Estimated by a model fitted to DFT

{"compound": "rutile SnO2", "space_group": "P42/mnm", "system": "S substituting for O adjacent to substitutional C on the Sn site", "method": "estimated HSE06", "binding energy (positive if they attract) (C_Sn(0) + S_O(+2) → C_Sn–S_O(+2)) [eV]": 2.3}